Estimates, from a fitted model

# ML-estimated Young modulus [gigapascals]; ML-estimated bulk modulus K [GPa]
Nb$_{15}$Ga$_{13}$Fe$_{3}$Ni: 225, 180
ErHo$_{3}$Fe$_{0.67}$Ga$_{12}$: 129, 90
Mn$_{1.59}$Nb$_{1.41}$: 221, 170
Lu2Mo4O15: 73, 50
La7AgH10O16: 76, 74
Ba$_{3.99}$Ni$_{0.01}$NbRu$_{3}$O$_{12}$: 132, 140
ZnO$_{0.41}$S$_{0.59}$: 98, 100
ScCo$_{0.06}$Rh$_{2.94}$: 228, 200
Lu$_{3}$TaO$_{7}$: 217, 150
Zr$_{0.76}$Hf$_{0.24}$C$_{0.96}$: 406, 220
VGaS$_{4}$: 38.4, 26
Rb3Nb3H5N: 44.1, 33
Ti$_{3}$Ga$_{0.03}$Al$_{1.07}$C$_{1.8}$: 288, 160
SrH$_{14}$B$_{2}$N$_{2}$ [Pnc2]: 22.4, 16
SnAg$_{5}$: 76, 90
ordered Sn$_{0.25}$Si$_{0.75}$Te: 39.6, 30
Ag3AsSe3S: 30.1, 35
TmAl$_{2}$Ni$_{10}$: 202, 170
Sr$_{2}$CaAs$_{2}$O$_{8}$: 106, 80
AlCMn$_{2}$: 224, 140
Zr$_{5}$Si$_{4}$: 228, 140
NdMn1.68Co0.32Si2: 178, 110
Ti$_{0.3}$V$_{0.7}$C: 478, 270
Li$_{2}$Ho$_{3}$AgSn$_{3}$: 98, 65